# A fitted model's guesses for real and hypothetical materials (not first-principles results)

When amorphous aluminum hafnium titanium strontium oxide (Al0.5Hf0.2Ti0.16Sr0.14O1.61) is calculated with ML-r2SCAN+rVV10 (remark: a learned potential made the glass), the density is 4.90 g/cm³. When amorphous aluminum calcium phosphorus oxide (Al0.63Ca0.2P0.17O1.57) is calculated with ML-r2SCAN+rVV10 (remark: a learned potential made the glass), the density is 2.90 g/cm³. We ran ML-r2SCAN+rVV10 on a-Se-Si-Te (36 at.% Si and 18 at.% Te, balance Se) (remark: a learned potential made the glass) and found that its density is 3.51 g/cm³. We ran ML-r2SCAN+rVV10 on a-Si23.5B17O33.3N26.2 (remark: a learned potential made the glass) and found that its density is 2.32 g/cm³.